At the ML-r2SCAN level, hexagonal N1 Si3 W5 [P63/mcm, hexagonal] shows a mean linear CTE at 300 K of 7 ×10⁻⁶ K⁻¹.
At the ML-r2SCAN+rVV10 level, triclinic Br10 Lu6 Ni1 [P-1, triclinic] shows a G-modulus of 16 GPa.
At the ML-r2SCAN level, tetragonal Ag1 Al1 La1 Sc2 [P4/mmm, tetragonal] shows a B0 of 62 GPa.
At the ML-r2SCAN level, tetragonal S1 Se2 Si12 Ti9 [I-4m2, tetragonal] shows an enthalpy of formation of -0.8 eV per atom.